tetragonal Hf₅Ru₄Ca in P4/mmm
functional: ML-r²SCAN
density of states at the Fermi level: 0.26 per eV per atom

monoclinic BaGaAlO₄ in C2
functional: ML-r²SCAN
longitudinal g_max: 110 mV m/N

Li5Sb3Rh2F21 in C2/m
functional: ML-r2SCAN shifted to the HSE06 gap
long-wavelength Δn: 0.14

triclinic C₉H₆N₂O in P1̄
functional: ML-r2SCAN+SOC
spin-splitting coefficient α for conduction electrons: 0.000 eV Å

cubic Cs₂La₂Ge₂BiAu₃ in F4̄3m
functional: ML-r²SCAN
∂Eg/∂p: 16 meV/GPa

Ba4Te3S in Pmmm
functional: ML-r2SCAN+rVV10
lattice vibrational free energy at 100 K: 6 meV per atom

orthorhombic LaCoAgAu in Pmmm
functional: ML-r²SCAN
L*: 80

I4/mmm TiH2(101) on P63/mmc Ru2B3(10-12)
functional: ML-r2SCAN+rVV10
Φ(TiH₂) − Φ(Ru₂B₃): -0.9 eV

Sr4V2O9 in P-3c1
functional: ML-HSE06
RI: 2.0

monoclinic Ge₄BiPd₂S in P2/m
functional: ML-r2SCAN+rVV10
largest principal plasma frequency: 5.0 eV

monoclinic SrSbF₅ in P2₁/m
functional: ML-r2SCAN shifted to the HSE06 gap
direct absorption coefficient at 589 nm: 0 per μm

rhombohedral CsMn₂AlSbCl₁₂ in R3m
functional: ML-r2SCAN+U+rVV10
electron effective mass in the ab plane: 3 m₀

orthorhombic ZnSeO₃ in Pnma
functional: ML-r²SCAN
bulk modulus B: 100 GPa

rhombohedral CsRa₂Ni₂F₉ in R3m
functional: ML-r2SCAN+U
predicted lowest direct bandgap: 5.2 eV

orthorhombic SnIrPtB in Amm2
functional: ML-r²SCAN
R at λ = 550 nm: 50 %

orthorhombic Ga₂S₃ in Pbcn
functional: ML-r2SCAN+U
lattice vibrational free energy at 1000 K: -333 meV per atom